Machine-learning estimates for known or invented materials (not calculations).

[ML-r2SCAN+rVV10] a-As3Se50Te47 (remark: a learned potential made the glass): energy of formation = 0.10 eV per atom
[ML-r2SCAN+rVV10] a-Si0.92Mg0.08OxNy (N/(N+O) = 0.64) (remark: a learned potential made the glass): energy of formation = -1.67 eV per atom
[ML-r2SCAN+rVV10] amorphous Ge73Ir27 oxynitride with 38% N (remark: a learned potential made the glass): energy of formation = -1.14 eV per atom
[ML-r2SCAN+rVV10] a-Al0.66Ta0.34O1.84 (remark: a learned potential made the glass): energy of formation = -3.14 eV per atom
[ML-r2SCAN+rVV10] a-Se8Si21Te71 (remark: a learned potential made the glass): energy of formation = 0.00 eV per atom
[ML-r2SCAN+rVV10] amorphous Si54B35Zr11 oxynitride with 32% N (remark: a learned potential made the glass): energy of formation = -2.24 eV per atom
[ML-r2SCAN+rVV10] amorphous Ni77Al23 oxide (remark: a learned potential made the glass): energy of formation = -1.96 eV per atom
[ML-r2SCAN+rVV10] amorphous C85H15 at 2.310 g/cm³ (remark: a learned potential made the glass): energy of formation = 0.46 eV per atom
[ML-r2SCAN+rVV10] amorphous Hf84Al9Lu7 oxynitride with 50% N (remark: a learned potential made the glass): energy of formation = -2.67 eV per atom
[ML-r2SCAN+rVV10] amorphous 77.3SiO2·20.9La2O3·1.8B2O3 (remark: a learned potential made the glass): energy of formation = -3.26 eV per atom
[ML-DFT (r2SCAN)] amorphous Mo74Y6Ti17Zr3 (remark: a learned potential made the glass): energy of formation = 0.25 eV per atom
[ML-DFT (r2SCAN)] a-P66Y34 (remark: a learned potential made the glass): energy of formation = -1.07 eV per atom